Machine-learning estimates, not calculations

[surrogate r2SCAN+rVV10] Pnma YCuS2(001) on Fm-3m Cs2TeBr6(111): W_sep = 0.33 J m-2
[surrogate r2SCAN+rVV10] ZrGe(010)/Ti5Te4(110) interface: W_sep = 1.29 J m-2
[surrogate r2SCAN+rVV10] LaCd(110)/GaAs(110) interface (remark: this method failed a lab check: work of separation): W_sep = 1.9 J m-2
[surrogate r2SCAN+rVV10] GdGaO3(100)/CaCN2(01-12) interface: W_sep = 1.5 J m-2